Estimates for ideal, clean interfaces

1. Pbcn FeAl3Si2(001) on Fm-3m GeTe(110): ML-predicted r²SCAN+rVV10 (remark: this method failed a lab check: work of separation) work of separation W_sep 1.6 J m⁻²
2. Cmcm VB(010) on I41/amd WB(112): ML-predicted r²SCAN+rVV10 work of separation W_sep 5.1 J m⁻²
3. AgMg (110) deposited on YF3 (010): ML-predicted r²SCAN+rVV10 (remark: this method failed a lab check: a work of adhesion's change between two substrates) work of separation W_sep 0.4 J m⁻²
4. NdZn (100) (Pm-3m)/LaTe (100) (Fm-3m): ML-predicted r²SCAN+rVV10 work of separation W_sep 1.3 J m⁻²
5. LaBi (100) (Fm-3m)/TaC (100) (Fm-3m): ML-predicted r²SCAN+rVV10 work of separation W_sep 1.1 J m⁻²
6. MgAg (100) (Pm-3m)/HfSi2 (001) (Cmcm): ML-predicted r²SCAN+rVV10 work of separation W_sep 1.9 J m⁻²
7. Pd (111) (Fm-3m)/PbTe (100) (Fm-3m): ML-predicted r²SCAN+rVV10 (remark: this method failed a lab check: work of separation) work of separation W_sep 2 J m⁻²
8. P63mc Ru7B3(11-20) on Pm-3m LaSn3(110): ML-predicted r²SCAN+rVV10 work of separation W_sep 3.2 J m⁻²